Task: estimate the ML-r2SCAN result for a (100)-oriented surface of Mg2PdPtW4 (I4/m).
Answer: surface energy 2.20 J/m2

Q: What does ML-r2SCAN+rVV10 give for a (21-31)-oriented surface of KLi2YCl6 (R3)?
A: The surface energy is 0.32 J/m2.